ML-r2SCAN+rVV10 gives Ra2GaSbC [P21/m] (at 300 K) a monoisotopic lattice thermal conductivity of 2.13 W m⁻¹ K⁻¹. ML-r2SCAN+rVV10 predicts that Rb3LaP2S8 [P21] (at 300 K) has a monoisotopic lattice thermal conductivity of 0.48 W m⁻¹ K⁻¹. ML-r²SCAN gives Na6Li3La2GdS9 [P-31m] (temperature: 300) a directionally averaged lattice thermal conductivity κl at 300 K for a monoisotopic composition (Peierls–Boltzmann equation, r2SCAN) of 1.90 W m⁻¹ K⁻¹. ML-r2SCAN+rVV10 predicts that InAl3Te6 [P1] (temperature: 300) has a directionally averaged lattice thermal conductivity κl at 300 K for a monoisotopic composition (Peierls–Boltzmann equation, r2SCAN) of 2.60 W m⁻¹ K⁻¹. ML-r²SCAN gives PtAg₂O₂ [Immm, no. 71] a directionally averaged lattice thermal conductivity κl at 300 K for a monoisotopic composition (Peierls–Boltzmann equation, r2SCAN) of 4.8 W m⁻¹ K⁻¹. ML-r2SCAN+rVV10 predicts that Ag3CuS2 [R-3m] (at 300 K) has a monoisotopic lattice thermal conductivity of 1.04 W m⁻¹ K⁻¹. ML-r2SCAN+D4 predicts that CoCe₂Se₄ [P2₁, no. 4] has a directionally averaged lattice thermal conductivity κl at 300 K for a monoisotopic composition (Peierls–Boltzmann equation, r2SCAN) of 0.94 W m⁻¹ K⁻¹. ML-r²SCAN gives SiGe₂ [Cmce, no. 64] (temp. 300 K) a monoisotopic lattice thermal conductivity of 31.5 W m⁻¹ K⁻¹.